# Approximate values from a learned model for known or invented materials

stack with a mixed oxide of gallium (50%) and lutetium (50%) between amorphous SiO2 and amorphous HfO2
functional: ML-r²SCAN
remark: a learned potential made the glass; this method failed a lab check; the HfO2 is largely crystalline
threshold shift: -0.078 V

stack with a mixed oxide of neodymium (50%) and scandium (50%) between amorphous SiO2 and amorphous HfO2
functional: ML-r²SCAN
remark: a learned potential made the glass; this method failed a lab check; the HfO2 is largely crystalline
threshold shift: -0.381 V

stack with a mixed oxide of tantalum (75%) and magnesium (25%) between amorphous SiO2 and amorphous HfO2
functional: ML-r²SCAN
remark: a learned potential made the glass; this method failed a lab check; the HfO2 is largely crystalline
threshold shift: -0.155 V

stack with a mixed oxide of phosphorus (50%) and zirconium (50%) between amorphous SiO2 and amorphous HfO2
functional: ML-r²SCAN
remark: a learned potential made the glass; this method failed a lab check; the HfO2 is largely crystalline
threshold shift: -0.293 V

amorphous SiO2/HfO2 with an oxide layer of 50% Ge and 50% Sn
functional: ML-r²SCAN
remark: a learned potential made the glass; this method failed a lab check; the HfO2 is largely crystalline
threshold shift: -0.062 V

stack with a mixed oxide of lithium (50%) and ytterbium (50%) between amorphous SiO2 and amorphous HfO2
functional: ML-r²SCAN
remark: a learned potential made the glass; this method failed a lab check; the HfO2 is largely crystalline
threshold shift: -0.653 V

amorphous SiO2/HfO2 with an oxide layer of 75% Ge and 25% Ba
functional: ML-r²SCAN
remark: a learned potential made the glass; this method failed a lab check; the HfO2 is largely crystalline
threshold shift: -0.517 V

stack with a mixed oxide of thulium (75%) and scandium (25%) between amorphous SiO2 and amorphous HfO2
functional: ML-r²SCAN
remark: a learned potential made the glass; this method failed a lab check; the HfO2 is largely crystalline
threshold shift: -0.226 V

amorphous SiO2/HfO2 with a mixed-oxide dipole layer (50% Ba, 50% Sc, 10.9×10¹⁴ cations/cm²)
functional: ML-r²SCAN
remark: a learned potential made the glass; this method failed a lab check; the HfO2 is largely crystalline
threshold shift: -0.869 V

amorphous SiO2/HfO2 with an oxide layer of 75% Sr and 25% Pb
functional: ML-r²SCAN
remark: a learned potential made the glass; this method failed a lab check; the HfO2 is largely crystalline
threshold shift: -1.155 V

amorphous SiO2/HfO2 with an oxide layer of 75% W and 25% Ta
functional: ML-r²SCAN
remark: a learned potential made the glass; this method failed a lab check; the HfO2 is largely crystalline
threshold shift: -0.216 V